Estimated by a model fitted to DFT

Within ML-predicted HSE06, one Na atom in an interstitial position in the first coordination shell of Si occupying one Mo site in bulk 2H-MoS2 is found to have a binding energy in the neutral charge state of 1.72 eV. Within ML-estimated HSE06, Ge replacing a Si atom next to Nb substituting for Si in α-quartz SiO2 is found to have a stabilization energy of the pair in Ge_Si(-1) + Nb_Si(-1) → Ge_Si–Nb_Si(-2) of 0.03 eV.